A fitted model's guesses for possibly hypothetical materials.

- Ra2PoSe4 in #139: ML-r2SCAN ΔH_f -1.41 eV atom⁻¹
- La0.5Bi0.5ScO3/Ba0.5Sr0.5TiO3 on SrTiO3(001): an ML model of a dielectric-dependent hybrid+SOC (remark: this method failed a lab check) conduction band step from La0.5Bi0.5ScO3 to Ba0.5Sr0.5TiO3 -1.22 eV